Estimated by a model fitted to DFT

ML-HSE predicts that a niobium–tantalum defect pair (Nb_Al–Ta_Al) in alpha-Al2O3 has a binding energy (positive if they attract) (Nb_Al(-1) + Ta_Al(-1) → Nb_Al–Ta_Al(-2)) of 1.72 eV.